Estimates for ideal, clean interfaces

formula	theory	remark	work of separation [J/m²]
FeP2(101)/SrMg2Sb2(0001)	estimated r2SCAN+rVV10	-	1.2
Pd(001) on CaTiO3(100) (orthorhombic perovskite structure)	estimated r2SCAN+rVV10	this method failed a lab check: a work of adhesion's change between two substrates	1.1